Wherever a method is named below, the value is a machine-learned estimate of what it would give, not a calculation or measurement. Some random noise has been added.

Entry for the first-neighbour pair formed by the Na_W substitutional defect and substitutional H on the S site in WS2 (P63/mmc): ML-HSE06 neutral binding energy (referenced to the two isolated neutral defects, positive if pairing is favoured) = 1.48 eV.
Estimated pair binding energy (energy of the isolated neutral defects minus that of the neutral pair) for Hf on the Al sublattice and Sb on the As sublattice in adjacent positions in the zinc-blende AlAs lattice (ML-HSE06): about 0.4 eV.
The pairwise binding energy that ML-HSE06 assigns to the first-neighbour pair formed by substitutional Ni on the Si site and a single Al interstitial in 3C-SiC (remark: all defects neutral) is about 5.74 eV.
Going by ML-HSE06, the binding energy (energy released when two neutral defects form a neutral pair) for zinc-blende ZnS containing Al at an interstitial site and H at a site normally held by S as nearest neighbours should be about 3.0 eV.
The entry for zinc-blende ZnS containing an interstitial Ru atom and H on the S sublattice as nearest neighbours records the ML-HSE06 neutral complex binding energy as about 3.39 eV.
The entry for a complex of the F_Mo substitutional defect and C occupying one Mo site at nearest-neighbour separation in monolayer MoTe2 records the ML-HSE06 binding energy (drop in energy from two distant neutral defects to one neutral pair) as 2.1 eV.
The ML-HSE06 data give the pair binding energy for a single Cl atom replacing S as a nearest neighbour of the Pt_Mo substitutional defect in bulk 2H-MoS2 (remark: all defects neutral) as 1.9 eV.
As for GaN (P63mc) containing the In_Ga substitutional defect and substitutional Ag on the Ga site as nearest neighbours, the pair dissociation energy (energy needed to split the neutral pair into isolated neutral defects) with ML-HSE06 comes out at 0.42 eV.
Turning to a single Br atom replacing O and the B_i defect in adjacent positions in the MgO (Fm-3m) lattice, the ML-HSE06 binding energy (cost of moving the two defects far apart, all species neutral) amounts to about 0.75 eV.
Using ML-HSE06, we find that the neutral-state binding energy for O at a site normally held by N as a nearest neighbour of In on the Al sublattice in AlN (P63mc) is about 1.29 eV.
Question: For a defect pair in fluorite CaF2 with Mn at a site normally held by Ca next to the Nb-on-Ca substitution, what is the complex binding energy (sum of the two neutral formation energies minus that of the neutral pair) in ML-HSE06? Answer: 0.91 eV.
This section concerns zinc-blende CdTe containing one Au atom in an interstitial position and the Cl_i defect as nearest neighbours, whose neutral-pair binding energy in ML-HSE06 is 1.6 eV.
The ML-HSE06 functional places the neutral complex binding energy for the H_O substitutional defect next to one Ni atom in place of a host Ge atom in rutile GeO2 at 1.1 eV.
At the ML-HSE06 level, the association energy (energy released on pairing, with all species neutral) for the nearest-neighbour pair of a single Al atom replacing Zn and interstitial B in ZnSe (F-43m) is about 1.4 eV.
Evaluating the neutral-pair binding energy for Na occupying one Si site next to the As-on-Si substitution in HfSiO4 (I41/amd) with ML-HSE06 gives about 5.3 eV.
[ML-HSE06] The binding energy (neutral pair relative to its separate neutral parts, positive if bound) for zinc-blende GaAs containing interstitial Na and a single Li interstitial as nearest neighbours is 1.1 eV.
